Estimates for ideal, clean interfaces

At the surrogate r2SCAN+rVV10 level, an α-Tl(10-10)/monoclinic Te₂O₅(001) stack (remark: this method failed a lab check: work of separation) shows a separation work of 0.97 J m-2.
According to surrogate r2SCAN+rVV10, a hexagonal MoC(10-10)/TiSi₂(010) (Fddd) stack has a separation work of 3.81 J m-2.
According to surrogate r2SCAN+rVV10, the Co(0001)–scheelite-structured SrMoO₄(112) interface (remark: this method failed a lab check: a work of adhesion's change between two substrates) has an ideal work of separation (W_sep) of 0.8 J m-2.
According to surrogate r2SCAN+rVV10, an orthorhombic ScGe(010)/wurtzite-stannite Cu₂ZnSiS₄(010) stack (remark: this method failed a lab check: work of separation) has a separation work of 0.92 J m-2.
According to surrogate r2SCAN+rVV10, a TiSi₂(111) (Fddd)/hexagonal MoC(10-10) stack has a separation work of 3.1 J m-2.
At the surrogate r2SCAN+rVV10 level, a tetragonal HfH₂(112)/hexagonal CdS(10-10) stack (remark: this method failed a lab check: work of separation) shows a separation work of 1.22 J m-2.
According to surrogate r2SCAN+rVV10, Pm-3m ScPt3(100) on Pnma SrRuO3(010) has a separation work of 4.05 J m-2.
According to surrogate r2SCAN+rVV10, the K(110)–Al-terminated 211 MAX-structured Nb₂AlC(0001) interface (remark: this method has passed no lab check, and failed one on pairs that react) has an ideal work of separation (W_sep) of 0.93 J m-2.
According to surrogate r2SCAN+rVV10, a hexagonal Nb₄AlC₃(0001)/cubic BaF₂(111) stack (remark: this method failed a lab check: work of separation) has a separation work of 0.77 J m-2.
At the surrogate r2SCAN+rVV10 level, a cubic ZrC(100)/orthorhombic ZrPtGe(001) stack shows a separation work of 2.89 J m-2.
At the surrogate r2SCAN+rVV10 level, Fm-3m BaO(100) on Fdd2 Sr3As4(110) shows a separation work of 0.54 J m-2.
According to surrogate r2SCAN+rVV10, an orthorhombic SnS(100)/rhombohedral Sr₂NI(10-14) stack has a separation work of 0.68 J m-2.
At the surrogate r2SCAN+rVV10 level, a γ-Sr₂GeSe₄(100)/cubic PbF₂(110) stack shows a separation work of 0.65 J m-2.
According to surrogate r2SCAN+rVV10, a cubic Cu₃Au(110)/rhombohedral GeTe(11-20) stack (remark: this method failed a lab check: work of separation) has a separation work of 1.58 J m-2.
At the surrogate r2SCAN+rVV10 level, an orthorhombic ZrSi(001)/rhombohedral BaTiF₆(01-12) stack (remark: this method failed a lab check: work of separation) shows a separation work of 0.99 J m-2.
According to surrogate r2SCAN+rVV10, an orthorhombic Zn₂SnO₄(001) [spinel (100)]/orthorhombic PtGeSe(010) stack has a separation work of 0.83 J m-2.
At the surrogate r2SCAN+rVV10 level, Pnma LaLuO3(100) on C2/m SrBi2O4(100) shows a separation work of 0.76 J m-2.
At the surrogate r2SCAN+rVV10 level, a cubic Rb₂PbCl₆(110)/cubic LiI(110) stack shows a separation work of 0.24 J m-2.
At the surrogate r2SCAN+rVV10 level, a cubic KCl(110)/tetragonal CuGaSe₂(110) stack shows a separation work of 0.34 J m-2.
At the surrogate r2SCAN+rVV10 level, Im-3m W(100) on R-3m Tl2O(0001) (remark: this method failed a lab check: work of separation) shows a separation work of 1.59 J m-2.
According to surrogate r2SCAN+rVV10, Li(110) on Sr-ended SrHfO3(101) (orthorhombic perovskite structure) (remark: this method failed a lab check: a work of adhesion's change between two substrates) has an ideal work of separation (W_sep) of 0.91 J m-2.
At the surrogate r2SCAN+rVV10 level, a tetragonal Ta₂Ni(211)/cubic CdTe(110) stack (remark: this method failed a lab check: work of separation) shows a separation work of 1.97 J m-2.
According to surrogate r2SCAN+rVV10, a hexagonal Na₃Sb(0001)/trigonal Mg₃Sb₂(0001) stack has a separation work of 0.79 J m-2.
At the surrogate r2SCAN+rVV10 level, an orthorhombic ZrPtGe(100)/NaCl-type HoS(100) stack shows a separation work of 2.27 J m-2.
At the surrogate r2SCAN+rVV10 level, a hexagonal YSi₂(11-20)/B2 HoHg(111) stack shows a separation work of 1.99 J m-2.
According to surrogate r2SCAN+rVV10, Pmmn Cu3Sn(001) on Pm-3m YB6(110) has a separation work of 1.83 J m-2.
According to surrogate r2SCAN+rVV10, I4/mmm OsAl2(001) on Pnma Ca2SiO4(100) has a separation work of 1.17 J m-2.
According to surrogate r2SCAN+rVV10, a monoclinic MoO₂(10-1)/B2 SmRh(110) stack has a separation work of 2.64 J m-2.
According to surrogate r2SCAN+rVV10, Im-3m V(110) on Pnma LaBO3(100) (remark: this method failed a lab check: work of separation) has a separation work of 1.75 J m-2.
At the surrogate r2SCAN+rVV10 level, a trigonal PtSe₂(0001)/α-Ga(001) stack shows a separation work of 0.6 J m-2.
According to surrogate r2SCAN+rVV10, a D0a Cu₃Al(021)/orthorhombic YGe(001) stack has a separation work of 2.16 J m-2.
At the surrogate r2SCAN+rVV10 level, an orthorhombic Ir₂Si(001)/double perovskite Ca₃WO₆(010) stack (remark: this method failed a lab check: work of separation) shows a separation work of 2.04 J m-2.